Estimates, from a fitted model

For each compound: ML-estimated Young's modulus [GPa]; ML-estimated volume per atom [Å³ per atom]
GdP₃ 101 19.83
Ba₂ErNbO₆ (Fm3̄m) 214 14.89
Ho₂CaAl₂S₇ 76 21.8
TbCuNi 84 17.12
Ca₂Er₃AlGe₄ 113 22.8
P₃Cr₃NiSO₁₆ 162 11.23
TaHfTi 88 19.43
HfP₂O₇ 138 14.17
AlMn₂Si₂ 229 12.79
Pd₂Au 124 15.42
Ta₀.₃₆Fe₀.₆₄ 280 13.22
In₀.₄Bi₀.₆ 34.8 30.5
YPd 85 21.6
Pr3Ni2O0.4B1.6N3 177 13.77
Ta₀.₃Mn₂.₇ 208 12.79
Pr₂SrAl₂O₇ 254 11.83